GaSb0.875As0.125/In0.4375Ga0.5625As0.9375P0.0625 heterojunction grown on AlAs0.5P0.5(001) by ML-HSE06+SOC (remark: this method failed a lab check) -> hole barrier from the first layer into the second 0.93 eV
InZnLiSiP2S2 in P2 by ML-r2SCAN -> mean lattice thermal conductivity with one isotope of each element at 300 K by the Boltzmann equation in r2SCAN 11.7 W/(m K)
Ba6Sr2TeW3O20 in C2/m by ML-r2SCAN -> predicted band gap 3.49 eV
FeCo3Ni4Cl16 in P1 by ML-r²SCAN+U+rVV10 -> hole mass 8.3 m_e
In0.25Ga0.75As0.6875Sb0.3125/In0.4375Al0.4375Ga0.125As heterojunction grown on InP(001) by ML-HSE06+SOC (remark: this method failed a lab check) -> hole barrier from the first layer into the second 0.55 eV
CrRb3Cl6 in R-3c by ML-HSE06 -> electronic permittivity 2.62
Ti2CN4 in P-1 by ML-r²SCAN+rVV10 -> shear modulus 57 GPa
P4/nmm Bi2OS2(001) on top of P21/c Ca3WO6(010) by ML-r²SCAN+rVV10 with HSE06 band edges -> valence offset (film less substrate) 2.36 eV
Zn6ZrB4N2O19 in Pc by ML-r²SCAN+rVV10 -> electron effective mass 5.9 m_e
Cd2Ni4MnTi6 in I4/mmm, (001) face by ML-r2SCAN -> adsorption energy of H2O by r2SCAN -0.21 eV
PdS2 in P21/c by ML-r²SCAN+rVV10 -> formation energy -0.32 eV/atom
PtMg in Pm-3m by ML-r2SCAN -> plasma frequency 7.46 eV
Bi3Y7O10Cl10 in Pm, (001) face by ML-r2SCAN -> ionization potential 7.62 eV
HgPb2O2BrCl in P21/c by ML-r2SCAN -> shear modulus 11.7 GPa
TiZr5O12 in Pc, V_{O} by ML-r²SCAN with HSE06 band edges (remark: further charges may be stable) -> transition level above valence band (+1/0) 4.00 eV
P63/mmc MoTe2(0001) grown on I-42d AgAlSe2(101), coincidence cell 2 by ML-r²SCAN+rVV10 (remark: this method failed a lab check) -> work of separation 0.25 J/m²
NiK6F8 in Fm-3m by ML-HSE06 -> predicted band gap 6.18 eV
Zn2GaLa in Cmcm, (010) face by ML-r2SCAN -> surface energy 1.03 J/m2
Zr2HfMgN4 in Imma, V_{Hf}[0], μ_Hf at the Hf-rich limit by ML-r2SCAN -> formation energy 3.60 eV
Tc3Hf2Si4 in P21/c by ML-r2SCAN -> bulk modulus 213 GPa
Pt5SnGaSc in Pmm2, (103) face by ML-RPBE -> adsorption energy of OH by RPBE -0.60 eV
RuNi15Sr16O48 in P1 by ML-HSE06, on the structure from r²SCAN -> electronic permittivity 4.90
β-Ga1.5Al0.5O3/β-In0.25Al0.75GaO3 heterojunction grown on β-Al1.5Ga0.5O3(−201) by an ML model of a dielectric-dependent hybrid+SOC (remark: this method failed a lab check) -> hole barrier from the first layer into the second -0.16 eV
YSi3O in P-3m1, (01-12) face, from the bulk band edges by ML-HSE06 -> ionization potential 4.43 eV